Neural-network predictions for possibly hypothetical materials (not simulated directly).

Calculations on ScZn5O6 (C2/m, no. 12) with ML-DFT (r2SCAN) yield an elastic stiffness constant C13 of 124 GPa. Calculations on Ti2ErC (Pnma, no. 62) with ML-DFT (r2SCAN) yield an elastic stiffness constant C13 of 65 GPa. Calculations on In2Au10Sr (Fmmm, no. 69) with ML-DFT (r2SCAN) yield an elastic stiffness constant C13 of 92 GPa. With ML-DFT (r2SCAN), we obtain for Sr3LiSbO6 (R-3c, no. 167) an elastic stiffness constant C13 of 48 GPa. Calculations on Ca2Ta2Mn18Ge9Au3 (Amm2, no. 38) with ML-DFT (r2SCAN) yield an elastic stiffness constant C13 of 47 GPa. Calculations on S2H10AlB5N2O10 (Pc, no. 7) with ML-r²SCAN+rVV10 yield an elastic stiffness constant C13 of 22 GPa. Calculations on Ga2Al2CaSr (P-3m1, no. 164) with ML-DFT (r2SCAN) yield an elastic stiffness constant C13 of 22 GPa. Calculations on BaMg2V2O8 (I41/acd) with ML-DFT (r2SCAN) yield an elastic stiffness constant C13 of 59 GPa. With ML-DFT (r2SCAN), we obtain for Ru3Cu14Mg4Li3 (P21/m, no. 11) an elastic stiffness constant C13 of 68 GPa. Calculations on InLa6Te5 (C2/m, no. 12) with ML-r²SCAN+rVV10 yield an elastic stiffness constant C13 of 46 GPa. With ML-DFT (r2SCAN), we obtain for Au2CaLaP2 (P-3m1, no. 164) an elastic stiffness constant C13 of 47 GPa. Calculations on Ta5HfC4 (P4/n, no. 85) with ML-DFT (r2SCAN) yield an elastic stiffness constant C13 of 161 GPa. With ML-DFT (r2SCAN), we obtain for Ga4SrS7 (C2/c, no. 15) an elastic stiffness constant C13 of 25 GPa. Calculations on Pt4YbCaN4 (P2/m, no. 10) with ML-r²SCAN+rVV10 yield an elastic stiffness constant C13 of 105 GPa. With ML-DFT (r2SCAN), we obtain for Mg2Te3O8 (C2/c) an elastic stiffness constant C13 of 28 GPa. With ML-DFT (r2SCAN), we obtain for AgY5La5Sr (P2221, no. 17) an elastic stiffness constant C13 of 19 GPa. With ML-DFT (r2SCAN), we obtain for TaAl9Ga7Ni12Ir5 (Cm) an elastic stiffness constant C13 of 135 GPa. Calculations on In2Ca8Se (C2/m, no. 12) with ML-DFT (r2SCAN) yield an elastic stiffness constant C13 of 16 GPa. With ML-DFT (r2SCAN), we obtain for Pt9Mo12Cu2V15 (P4/mmm, no. 123) an elastic stiffness constant C13 of 162 GPa. With ML-DFT (r2SCAN), we obtain for Ti5MoGe4 (P4/mmm) an elastic stiffness constant C13 of 102 GPa. Calculations on InAu2AgTe4 (I-42m, no. 121) with ML-r²SCAN+rVV10 yield an elastic stiffness constant C13 of 53 GPa. With ML-DFT (r2SCAN), we obtain for LaZrB4 (P6/mmm) an elastic stiffness constant C13 of 90 GPa. Calculations on Nb10Ga2Sb2C5 (P63mc) with ML-DFT (r2SCAN) yield an elastic stiffness constant C13 of 139 GPa. Calculations on Zr16CuAg3B12 (P4mm) with ML-DFT (r2SCAN) yield an elastic stiffness constant C13 of 89 GPa.